| crystal | space group | method | result |
|---|---|---|---|
| rhombohedral InMg₃Y₄ | R3̄m, no. 166 | ML-r²SCAN | interband ε2 (3 eV) 11.5 |
| monoclinic Si₂O₃Se | Cm, no. 8 | ML-r2SCAN shifted to the HSE06 gap | birefringence at long wavelengths 0.127 |
| La2Pd6GeB | R-3m | ML-r²SCAN | mean interband ε2 from 800 to 2500 nm 30.2 |
| orthorhombic SrCa₂SbAs | Cmc2₁, no. 36 | ML-r2SCAN+rVV10 and r2SCAN | largest longitudinal e 0.19 C/m² |